compound, symmetry, method, predicted band-gap energy [eV]
ScTiN, "F-43m, No. 216", ML-r²SCAN, 0.00